Machine-learned estimates follow: all values approximate what the named method would give, and none is a calculation or measurement. Some random noise has been added.

At the surrogate DFT-HSE06 level, the binding energy (positive if they attract) (between neutral defects) for a vacancy of O next to B on Ga's site in β-Ga2O3 (C2/m) is 0.76 eV.
Surrogate DFT-HSE06 predicts the binding energy (positive if they attract) (between neutral defects) for a vacancy of Ge next to Ca on Ge's site in diamond-cubic Ge (Fd-3m) to be 2.6 eV.
Using surrogate DFT-HSE06, we find that the binding energy of the complex for neutral defects (positive = bound) for the antimony–tin complex (Sb_Hf–Sn_Hf) in zircon-type hafnium(IV) silicate is about 1.0 eV.
For the (Si_Y–Be_Y) defect complex in cubic yttria (Ia3̄), the E_b (positive = bound) for neutral pair from neutral constituents expected from surrogate DFT-HSE06 is 4.59 eV.
The surrogate DFT-HSE06 prediction for the binding energy of the complex for neutral pair from neutral constituents (positive means attraction) of the S_Ge-v_Si complex in zinc-blende Si0.5Ge0.5 (F-43m, ordered alloy phase) is 3.23 eV.
At the surrogate DFT-r2SCAN level, the best-site segregation energy (interface minus semiconductor interior) for the Nb interstitial sitting between the Ag3Sn film and the Si(001) surface (remark: an idealized interface) is -1.4 eV.
Modelling Sb(0001) on MnP-structured NiSi(111) with 11.4 atoms/nm² of B where the two meet (remark: this method has passed no lab check, and failed one on pairs that react) with surrogate r2SCAN+rVV10, one finds that the relaxed separation work (lower of the values for leaving the impurity on the film or on the substrate) is about 0.9 J m⁻².
Here the work of separation (relaxed separated slabs minus the joined interface, per unit area, with the impurity on its preferred side) for the interface between Pt3Sn(111) and Pd-terminated delafossite-structured PdCoO2(0001) containing 0.42 ML of C (remark: this method has passed no lab check, and failed one on pairs that react) is given by surrogate r2SCAN+rVV10 as 3.7 J m⁻².
For reference, the surrogate DFT-r2SCAN interfacial work of separation (both surfaces relaxed, impurity retained by the one that binds it more strongly) for an interface holding C at 0.60 monolayer coverage between Zn(0001) and B-terminated CuAl2-structured W2B(001) (remark: not checked against measurements) is about 1.1 J m⁻².
Surrogate DFT-HSE06 binding energy (positive if they attract) (between neutral defects) for the H_{As}–Ti_{Al} complex in B3 AlAs: about 1.6 eV.
If you need the relaxed separation energy per unit area for an overlayer of CoAl(110) on Ta-terminated TaN(10-11) (tungsten carbide type) with O at an areal density of 13.3 nm^-2 at the buried interface (remark: this method has passed no lab check, and failed one on pairs that react), surrogate r2SCAN+rVV10 gives 1.89 J m⁻².
For one W atom in an interstitial position sitting between the La2O3 film and the Si(001) surface (remark: an idealized interface; a learned potential made the glass), surrogate DFT-r2SCAN gives the bulk-to-interface transfer energy (dopant energy at the best interface site minus that in the semiconductor) as about 0.5 eV.
The stepwise interstitial binding energy that surrogate DFT-HSE06 assigns to diamond cubic Si (Fd-3m) containing the Cl_i defect attached to a complex of one vacancy and three Be on adjoining lattice sites (remark: all defects neutral) is about 5.61 eV.
The table lists the surrogate DFT-r2SCAN relaxed work of separation (cost per unit area of detaching the film, with the impurity on the more favourable face) for Ru(0001) on rutile-structured SnO2(110) with Cl at 0.90 monolayer coverage where the two meet (remark: not checked against measurements) as about 0.31 J m⁻².
